Output of a DFT surrogate (not simulated directly)

Within ML-r2SCAN and r2SCAN+rVV10, Rb4PbI6 in R-3c is found to have a static k value of 7.2.